Estimates, from a fitted model

Columns: ML-estimated band gap energy [electronvolts]; ML-estimated Debye θ [K]; ML-estimated volume per atom [Å^3]; ML-estimated modulus of compression [GPa]
Rb3Sb2HCl10, 3.08, 157, 30, 12.8
SrMnGe2Se6 [C2/c], 1.87, 201, 26, 36.3
RbGaTe2, 1.70, 146, 35, 17.7
Te0.2S0.8, 2.00, 175, 26, 13.3
CLa5O8Sb3Te6, 1.13, 207, 23, 45.2
K2Na4MoO6, 3.39, 346, 15.7, 41.4
Cs2Zr3OF12, 7.17, 268, 15.7, 44.4
K4Nb2Se11, 1.78, 165, 29, 18.4
KLuP2S6 [P-1], 3.10, 210, 24, 25.6
Ba2.7Sr0.3FeNb2O9, 1.79, 425, 13.7, 142
MnZn2O4, 2.01, 481, 10.5, 172
CsAl0.67W1.33O6, 4.18, 286, 17.0, 52
SrGeAs2O8, 4.70, 420, 13.1, 71
NaSc0.96In0.04Se2O6, 5.37, 341, 14.4, 39.6
Al0.9Ga0.1As, 2.25, 380, 23, 74
Cs1.96Cu0.04Sn2Zn3S8, 2.79, 208, 28, 24.9